compound; symmetry; theory; ferromagnetic stabilization energy relative to the lowest competing magnetic order [meV per magnetic atom]
Ta2MnIr3ZnGe2; P3m1; ML-r2SCAN meta-GGA; -112